Machine-learning estimates, not calculations

We ran estimated HSE06 on Mg on Si's site next to interstitial Ge in zinc-blende SiGe (F-43m) (an ordered alloy) and found that its reaction energy gain for Mg_Si(-2) + Ge_i(+2) → Mg_Si–Ge_i(0) is 1.83 eV. When the nearest-neighbour pair of the N_i defect and interstitial Li in alpha-GaN is calculated with ML-HSE06, the association energy for Li_i(+1) + N_i(0) → Li_i–N_i(+1) is 0.52 eV. When the Mn_Si substitutional defect as a nearest neighbour of substitutional Ta on the Si site in zircon-type HfSiO4 is calculated with surrogate HSE06 (remark: shallow levels aren't counted), the +4/+3 thermodynamic level (from VBM) is 0.01 eV. We ran ML-predicted HSE06 on N at a site normally held by O and substitutional Mo on the Sn site on neighbouring sites in cassiterite (SnO2) and found that its binding energy (positive if they attract) (between neutral defects) is 1.3 eV. When interstitial tungsten diffusion in ZrO2 (P21/c) (monoclinic, charge 0) is calculated with ML-r2SCAN, the migration energy is 2.78 eV. We ran surrogate HSE06 on W at a site normally held by Al next to Sn on the Al sublattice in rhombohedral LaAlO3 (R-3c) (remark: shallow levels aren't counted) and found that its (+4/+3) level measured from the valence band maximum is 2.74 eV. When the Cl_Se substitutional defect as a nearest neighbour of a single Li interstitial in 2H-WSe2 (P63/mmc) is calculated with surrogate HSE06, the charge-neutral pair binding energy is 0.09 eV. We ran ML-HSE06 on a molybdenum atom occupying an aluminum site next to a Fe_i interstitial in α-Al2O3 and found that its binding energy for Mo_Al(+2) + Fe_i(+2) → Mo_Al–Fe_i(+4) is -1.36 eV. When B at a Ga site next to a S_As substitution in zinc-blende GaAs is calculated with ML-HSE06, the binding energy for all-neutral constituents is -0.27 eV. When Mg occupying one In site directly beside one Ni atom in an interstitial position in CuAu-I ordered InGaAs2 (P-4m2) (an ordered alloy) is calculated with ML-estimated HSE06, the charge-neutral pair binding energy is 0.66 eV. When As on the Ga site next to a Ga interstitial in β-Ga2O3 (C2/m) is calculated with surrogate HSE06, the E_B (neutral) is 1.04 eV. We ran ML-estimated HSE06 on substitutional C on the O site immediately neighbouring one Be atom in place of a host Si atom in α-quartz SiO2 (P3221) and found that its binding energy (positive if they attract) (Be_Si(-2) + C_O(-2) → Be_Si–C_O(-4)) is -3.37 eV. We ran estimated HSE06 on B substituting for C next to Ga substituting for C in diamond and found that its binding energy associated with B_C(-1) + Ga_C(-1) → B_C–Ga_C(-2) is -2.74 eV. We ran estimated HSE06 on Br on O's site next to Na on La's site in hexagonal La2O3 and found that its neutral binding energy is 4.76 eV. We ran ML-HSE06 on a complex of a Sb_Mg substitution and a Cl_i interstitial in rock-salt MgO (remark: shallow levels aren't counted) and found that its energy of the +3/+2 transition below the conduction band bottom is 4.29 eV. We ran estimated HSE06 on a single In atom replacing Al immediately neighbouring Si substituting for Al in wurtzite AlN (remark: shallow levels aren't counted) and found that its ε(+1/-1) above the valence band maximum is 5.34 eV. When a complex of the C_O substitutional defect and Zr substituting for Be at nearest-neighbour separation in bromellite (BeO) is calculated with surrogate HSE06 (remark: shallow levels aren't counted), the charge transition level (-1/-2) below the conduction band minimum is 1.68 eV. We ran estimated HSE06 on O at an interstitial site and Ag occupying one Hf site on neighbouring sites in m-HfO2 (remark: shallow levels aren't counted) and found that its transition level below conduction band (-2/-3) is 3.49 eV. We ran ML-predicted HSE06 on Bi on Si's site next to interstitial Li in diamond cubic Si and found that its equilibrium binding energy at the conduction band's bottom is 0.18 eV. When a nearest-neighbor pair of substitutional scandium on the calcium sublattice and carbon in place of one fluorine atom in CaF2 (Fm-3m) is calculated with estimated HSE06 (remark: shallow levels aren't counted), the charge transition level (+4/+2) below the conduction band minimum is 5.78 eV. We ran ML-predicted HSE06 on substitutional C on the Sn site adjacent to one C atom in place of a host Sn atom in litharge-type SnO (remark: shallow levels aren't counted) and found that its charge transition level (+2/0) below the conduction band minimum is 0.26 eV. We ran ML-predicted HSE06 on a La_In substitution next to W substituting for Ga in InGaZnO4 (P2/m) (an ordered alloy) and found that its binding energy (positive if they attract) (La_In(0) + W_Ga(+1) → La_In–W_Ga(+1)) is 0.08 eV. When substitutional As on the Ti sublattice next to substitutional Sc on the Ti sublattice in tetragonal SrTiO3 (I4/mcm) is calculated with ML-HSE06, the complex binding energy for total charge 0 is -0.04 eV. When Be on the C site next to a N atom at an interstitial site in 3C-SiC is calculated with ML-estimated HSE06 (remark: shallow levels aren't counted), the transition level above valence band (+1/0) is 1.32 eV. We ran surrogate HSE06 on the O_i defect and the H_i defect side by side in zinc-blende InP and found that its neutral complex dissociation energy is 0.43 eV. We ran ML-estimated r2SCAN on Fe atom at an interstitial site, q = +2 in YOF (R-3m) (rhombohedral) and found that its migration energy is 2.08 eV. We ran ML-estimated HSE06 on the Al_In-C_i complex in bixbyite In2O3 (remark: shallow levels aren't counted) and found that its ε(+2/+1) − E_V is 2.49 eV. When substitutional S on the O sublattice beside substitutional Al on the Ge sublattice in tetragonal GeO2 is calculated with ML-estimated HSE06, the binding energy for all-neutral constituents is 1.17 eV. When the Ca_Zn-F_i pair in wurtzite ZnO is calculated with ML-HSE06 (remark: shallow levels aren't counted), the thermodynamic 0/-1 level above the valence band is 0.62 eV. When substitutional Sn on the Si sublattice beside B substituting for Si in β-Si3N4 is calculated with surrogate HSE06, the binding energy in the neutral charge state is 0.32 eV. When Ti_i [0] in ZnS (zinc-blende) is calculated with ML-predicted r2SCAN, the activation energy for migration is 1.2 eV. We ran ML-HSE06 on Mg on Cd's site next to Y on Cd's site in zinc-blende CdTe and found that its binding energy (positive if they attract) (Mg_Cd(0) + Y_Cd(+1) → Mg_Cd–Y_Cd(+1)) is 0.04 eV.